non-crystalline Ag-Te-Se-Zn (25 at.% Te, 19 at.% Se and 14 at.% Zn, balance Ag) / ML-r2SCAN+rVV10 (remark: a learned potential made the glass) / E$_{form}$: -0.14 eV per atom
orthorhombic SrZnO$_2$ (001) deposited on tetragonal Fe$_2$B (101) / ML-r2SCAN+rVV10 (remark: this method failed a lab check) / separation work: 2.07 J m-2